# A fitted model's guesses

When RbAg2AsO4 (I-42m) is calculated with ML-r2SCAN shifted to the HSE06 gap, the birefringence at 589 nm is 0.031. We ran ML-r2SCAN shifted to the HSE06 gap + SOC on Ca4PBr5 (P21) and found that its birefringence at 589 nm is 0.041. When K2NF7 (P-1) is calculated with ML-r2SCAN shifted to the HSE06 gap, the birefringence at 589 nm is 0.147. We ran ML-r2SCAN shifted to the HSE06 gap on Mg5V6O10F2 (P4/mmm) and found that its birefringence at 589 nm is 0.083. We ran ML-r2SCAN+rVV10 shifted to the HSE06 gap on RbCeCl5 (C2/c) and found that its birefringence at 589 nm is 0.155. We ran ML-r2SCAN shifted to the HSE06 gap + SOC on Cs2CaAl3Cd2Bi2Sb5 (Ibam) and found that its birefringence at 589 nm is 0.57. We ran ML-r2SCAN shifted to the HSE06 gap on LiErS2O8 (P2/c) and found that its birefringence at 589 nm is 0.038. When KMnInBr4 (Cc) is calculated with ML-r2SCAN+U+rVV10 shifted to the HSE06 gap, the birefringence at 589 nm is 0.064. When SrCeIClO2 (P2_1/m) is calculated with ML-r2SCAN+rVV10 shifted to the HSE06 gap, the birefringence at 589 nm is 0.47. When Cd2SnAs4 (Pnma) is calculated with ML-r2SCAN+rVV10 shifted to the HSE06 gap, the birefringence at 589 nm is 0.52. When Tl4TiO4 (I-42d) is calculated with ML-r2SCAN shifted to the HSE06 gap, the birefringence at 589 nm is 0.058. We ran ML-r2SCAN shifted to the HSE06 gap on Cs2InAg2N25 (C2/c) and found that its birefringence at 589 nm is 0.44. We ran ML-r2SCAN shifted to the HSE06 gap on SrCrO4 (Cmcm) and found that its birefringence at 589 nm is 0.077. When RaMoO4 (Pnma) is calculated with ML-r2SCAN shifted to the HSE06 gap, the birefringence at 589 nm is 0.026. We ran ML-r2SCAN+U shifted to the HSE06 gap on SrPbCoO4 (I4mm) and found that its birefringence at 589 nm is 0.228. When SrMn2O4 (P-1) is calculated with ML-r2SCAN+U shifted to the HSE06 gap, the birefringence at 589 nm is 0.27. When YSCl (Pmmn) is calculated with ML-r2SCAN+rVV10 shifted to the HSE06 gap, the birefringence at 589 nm is 0.198. We ran ML-r2SCAN+U+rVV10 shifted to the HSE06 gap on NiCo2I6Br2 (P-3) and found that its birefringence at 589 nm is 0.48. When TlH2Br3 (C2/c) is calculated with ML-r2SCAN shifted to the HSE06 gap, the birefringence at 589 nm is 0.25. We ran ML-r2SCAN shifted to the HSE06 gap + SOC on NaGaPo2 (I4/mcm) and found that its birefringence at 589 nm is 0.57. When Cs4Li2Al6OF25 (Pnma) is calculated with ML-r2SCAN shifted to the HSE06 gap, the birefringence at 589 nm is 0.047. When TlRaIO6 (P312) is calculated with ML-r2SCAN shifted to the HSE06 gap, the birefringence at 589 nm is 0.067. When Bi4ZnS7 (Cccm) is calculated with ML-r2SCAN+rVV10 shifted to the HSE06 gap, the birefringence at 589 nm is 0.41. When TlTa2O6 (Imma) is calculated with ML-r2SCAN+U shifted to the HSE06 gap, the birefringence at 589 nm is 0.26.